AgZn contact to gallium antimonide (110) | ML-r²SCAN with HSE06 band edges (remark: this method failed a lab check) | n-type Schottky barrier height 0.46 eV